1. monolayer SnO on In(101): ML-r²SCAN+rVV10 work of adhesion W_adh for rigid separation 0.37 J m-2